Machine-learning estimates, not calculations

estimated r2SCAN+rVV10 gives rhombohedral Bi(0001) with a cubic LaMg<sub>3</sub>(111) overlayer an interface separation energy of 1.5 J/m².
estimated r2SCAN+rVV10 gives Pm-3m Ba3SnO(110) on Pnnm CrB4(100) an interface separation energy of 1.8 J/m².
estimated r2SCAN+rVV10 predicts that cubic NdSe(100) with a cubic ScSb(100) overlayer has an interface separation energy of 1.4 J/m².
estimated r2SCAN+rVV10 predicts that cubic YSe(100) with a tetragonal TiH<sub>2</sub>(101) overlayer has an interface separation energy of 0.9 J/m².
estimated r2SCAN+rVV10 predicts that orthorhombic GdScO<sub>3</sub>(001) with an orthorhombic SrRuO<sub>3</sub>(100) overlayer (remark: this method failed a lab check: work of separation) has an interface separation energy of 3.7 J/m².
estimated r2SCAN+rVV10 gives tetragonal CuGaSe<sub>2</sub>(110) with a tetragonal TaP(001) overlayer (remark: this method failed a lab check: work of separation) an interface separation energy of 2.9 J/m².
estimated r2SCAN+rVV10 gives orthorhombic V<sub>2</sub>C(110) with a cubic LaMg<sub>3</sub>(100) overlayer an interface separation energy of 2.7 J/m².
estimated r2SCAN+rVV10 gives rhombohedral CsICl<sub>2</sub>(10-11) with a hexagonal Ta<sub>3</sub>AlC<sub>2</sub>(0001) overlayer (remark: this method failed a lab check: work of separation) an interface separation energy of 2.1 J/m².
estimated r2SCAN+rVV10 predicts that trigonal Mg<sub>3</sub>Nb<sub>6</sub>O<sub>11</sub>(10-10) with a cubic CoO(100) overlayer has an interface separation energy of 1.3 J/m².
estimated r2SCAN+rVV10 gives monoclinic MoTe<sub>2</sub>(001) with a tetragonal NbRu(110) overlayer an interface separation energy of 1.9 J/m².
estimated r2SCAN+rVV10 predicts that Pm-3m TmIn3(110) on I-42d CuGaSe2(110) (remark: this method failed a lab check: work of separation) has an interface separation energy of 1.3 J/m².
estimated r2SCAN+rVV10 predicts that tetragonal Ga<sub>2</sub>Te<sub>5</sub>(121) with a cubic CoO(100) overlayer has an interface separation energy of 0.7 J/m².